{"formula": "Zr24Co9Ge6As29", "sg": "R3m, #160", "case": "(02-21) surface plane", "xc": "ML-r2SCAN", "γ_surf [J/m2]": 1.4}